# Surrogate-model predictions for real and hypothetical materials (not calculations)

compound, space group, method, remark, result
Y2ZnGeSi, "I-4, no. 82", ML-r²SCAN, -, shear modulus 51 GPa
amorphous SiO2/HfO2 stack with an oxide layer whose cations are 75% zirconium and 25% dysprosium, -, ML-r²SCAN, a learned potential made the glass; this method failed a lab check; the HfO2 is largely crystalline, threshold shift -0.16 V
melt-quenched amorphous 43Al2O3-51.9SiO2-5.2Sc2O3 (mol%), -, ML-r²SCAN, a learned potential made the glass, predicted gap with tail states 4.4 eV
Ba3Zr2In18Fe6(010) slab, "Pnn2, no. 34", ML-r²SCAN, -, work function 3.6 eV
V contact on SiGe(110), -, ML-r²SCAN, -, interface energy 0.2 J/m²
"SrSnxGe1−xO3 (x = 0.75)/PbTiO3 interface, coherently strained to (001)-oriented NdGaO3", -, an ML model of a dielectric-dependent hybrid + spin-orbit coupling, this method failed a lab check, electron barrier from the first layer into the second -0.2 eV
melt-quenched amorphous 76.2TiO2-19Nb2O5-4.8PbO (mol%), -, ML-r²SCAN, a learned potential made the glass, static dielectric constant 30
Se in Ti at 700 K, -, ML-r²SCAN, -, free energy of segregation to grain boundaries -0.6 eV